YK(PbSe3)2 in C2/c; ML-DFT-r2SCAN; low-frequency dielectric constant: 18.4
Li2Pa3Tl6Cu4Se12 in P1; ML-r2SCAN+rVV10; low-frequency dielectric constant: 24.3
Ga6Sb3Te3Se7 in C2/m; ML-DFT-r2SCAN; low-frequency dielectric constant: 14.8
Na2NiAlF7 in Pnma; ML-r2SCAN+U and HSE06; low-frequency dielectric constant: 5.93